Estimates, from a fitted model

# ML-estimated formation enthalpy per atom [eV/atom]; ML-estimated thermal conductivity κ [W/(m K)]
Nd3ZrSBr3O4 = -3.17 1.85
HoIr5 = -0.30 22.5
intermetallic CeMo2 = 0.00 16.9
Sr3P (strontium phosphide) = -0.73 12.6
Ni4S (nickel sulfide) = -0.18 8.8
NaMgN (sodium magnesium nitride) = -0.54 6.6
NaSO3 = -1.82 1.75
Sr0.9Ca0.1I2 (strontium calcium iodide) = -1.93 0.74
Rb2ReBr6 (rubidium rhenium bromide) (Fm-3m) = -1.23 0.65
SnBi = -0.06 22.8
intermetallic Ga4La5 = -0.60 1.10
HfSb3 = -0.44 11.1
Co0.2Zn0.8O1.33 (cobalt zinc oxide) = -1.52 3.24
Rh7Si3 (rhodium silicide) = -0.68 11.5
ClGa2 = -0.68 4.81
Bi4CO4 = -0.91 2.60